These calculated values have been blurred a little, so none is exact

Formula, Symmetry, Case, Method, Remark, Result
cuprite cuprous oxide, Pn-3m, "migration of the Ti interstitial, q=+2", approximate r2SCAN, "At the lowest form or the saddle a carrier is only weakly bound, and spreads over much of the supercell; The lowest form's or the saddle's largest moves, in the smaller cell and then in HSE06, add up to over 0.8 Å, so HSE06's value is less sure; At the highest saddle the closed shell isn't the lowest electronic state", migration barrier (in all three dimensions) 0.74 eV
cubic yttrium oxide, -, Al_Y–V_Y complex, approximate HSE06, the host may rearrange around Al_Y–v_Y(-1), transition level below conduction band (-1/-3) 3.08 eV